Within an ML model of a dielectric-dependent hybrid with spin–orbit coupling, β-Al1.5In0.25Ga0.25O3/β-Al1.25In0.5Ga0.25O3 on β-Al1.25In0.5Ga0.25O3(001) (remark: this method failed a lab check) is found to have a hole barrier from the first layer into the second of -0.2 eV.
the KNbO3/BiAl0.25Y0.75O3 interface on NaTaO3(001) was studied in an ML model of a dielectric-dependent hybrid with spin–orbit coupling (remark: this method failed a lab check), where its hole barrier from the first layer into the second equals -1.1 eV.